Calculated results with some random noise added

[approximate HSE06] 3C-SiC in F-43m, vacancy of C next to a vacancy of Si (remark: v_Si can rearrange into a lower defect): E_b (energy released on pairing) for neutral pair from neutral constituents = 4.22 eV
[approximate HSE06] zinc-blende InP in F-43m, O on P's site next to Se on P's site (remark: the host may rearrange around O_P–Se_P(0)): (2+/0) charge transition level above the VBM = 0.79 eV
[approximate HSE06] Y2O3 in Ia-3, Pt migration by the interstitial mechanism, bixbyite, charge +2: energy barrier for three-dimensional migration = 0.93 eV
[approximate HSE06] monoclinic HfO2 in P2_1/c, monoclinic, complex of La replacing Hf and Ta replacing Hf: (0/-) charge transition level below the CBM = 0.91 eV